## GaAs0.375P0.625/AlSb on AlP0.75Sb0.25(001)
ML-HSE06+SOC results
remark: this method failed a lab check
CBO (second layer − the first layer): -0.21 eV

## InAs/In0.5Al0.5As0.1875Sb0.8125 on GaSb(001)
ML-HSE06+SOC results
remark: this method failed a lab check
CBO (second layer − the first layer): 1.13 eV

## In0.5Ga0.5As0.8125P0.1875/AlAs0.5Sb0.5 on GaSb(001)
ML-HSE06+SOC results
remark: this method failed a lab check
CBO (second layer − the first layer): 0.88 eV

## interface of GaAs with Al0.25Ga0.75As0.5625Sb0.4375, pseudomorphic on In0.0625Ga0.9375As(001)
ML-HSE06+SOC results
remark: this method failed a lab check
CBO (second layer − the first layer): 0.35 eV

## interface of In0.125Ga0.875As0.3125Sb0.6875 with In0.0625Al0.6875Ga0.25Sb, pseudomorphic on GaP(110)
ML-HSE06+SOC results
remark: this method failed a lab check
CBO (second layer − the first layer): -0.14 eV

## interface of Zn0.6875Cd0.3125Se with Zn0.1875Cd0.8125Se, pseudomorphic on InP(110)
ML-HSE06+SOC results
remark: this method failed a lab check
CBO (second layer − the first layer): -0.22 eV

## GaAs0.1875P0.8125/GaAs0.75P0.25 on GaAs(001)
ML-HSE06+SOC results
remark: this method failed a lab check
CBO (second layer − the first layer): 0.03 eV

## interface of In0.6875Ga0.3125As with In0.5Al0.4375Ga0.0625As, pseudomorphic on AlAs0.5Sb0.5(001)
ML-HSE06+SOC results
remark: this method failed a lab check
CBO (second layer − the first layer): 0.54 eV

## interface of In0.75Al0.25P with In0.3125Ga0.6875P, pseudomorphic on GaAs(001)
ML-HSE06+SOC results
remark: this method failed a lab check
CBO (second layer − the first layer): 0.05 eV

## interface of In0.5625Al0.25Ga0.1875As with In0.25Ga0.75As, pseudomorphic on InP(001)
ML-HSE06+SOC results
remark: this method failed a lab check
CBO (second layer − the first layer): -0.16 eV

## interface of Hg0.625Mg0.375S with In0.1875Al0.625Ga0.1875As0.6875Sb0.3125, pseudomorphic on InP(001)
ML-HSE06+SOC results
remark: this method failed a lab check
CBO (second layer − the first layer): 1.12 eV

## interface of InP with GaAs0.625Sb0.375, pseudomorphic on InAs(001)
ML-HSE06+SOC results
remark: this method failed a lab check
CBO (second layer − the first layer): -0.10 eV

## GaAs0.375Sb0.625/In0.25Ga0.75As on InP(001)
ML-HSE06+SOC results
remark: this method failed a lab check
CBO (second layer − the first layer): -0.46 eV

## interface of AlAs with Zn0.9375Mg0.0625Se, pseudomorphic on GaAs(001)
ML-HSE06+SOC results
remark: this method failed a lab check
CBO (second layer − the first layer): -0.15 eV

## In0.75Ga0.25As0.4375P0.1875Sb0.375/Mg0.0625Zn0.125Cd0.8125Se on GaSb(001)
ML-HSE06+SOC results
remark: this method failed a lab check
CBO (second layer − the first layer): 0.13 eV

## interface of Hg0.3125Cd0.6875S with AlP0.6875Sb0.3125, pseudomorphic on GaAs0.3125P0.6875(001)
ML-HSE06+SOC results
remark: this method failed a lab check
CBO (second layer − the first layer): 0.77 eV